Values estimated by a neural network for materials that may not exist:

When ordered Ba$_{0.875}$Sr$_{0.125}$GaGe (P6$_3$/mmc, No. 194) is calculated with ML-DFT (r2SCAN), the shear modulus is 34.5 GPa.
We ran ML-DFT (r2SCAN) on Ca3GaP3 (Cmce) (temperature: 300) and found that its mean lattice thermal conductivity with one isotope of each element at 300 K by the Boltzmann equation in r2SCAN is 2.66 W/(m K).